Task: estimate the ML-r2SCAN result for an InNi gate on Al2O3, with 7 O/nm² at the interface (remark: a learned potential made the glass).
Answer: rigid work of separation 2.22 J/m2

Task: estimate the ML-r2SCAN result for Sb3Mo on amorphous HfO2 (remark: a learned potential made the glass).
Answer: rigid work of separation 0.29 J/m2